{"formula": "BaSrPt₂Sn₄", "sg": "Amm2, orthorhombic", "xc": "ML-r2SCAN", "optical reflectivity R at 633 nm [%]": 43}
{"formula": "CuPb(AsO₄)₂", "sg": "P-1, triclinic", "xc": "ML-r2SCAN+U", "predicted rate of change of the minimum vertical gap with the natural logarithm of volume [eV]": 0.6}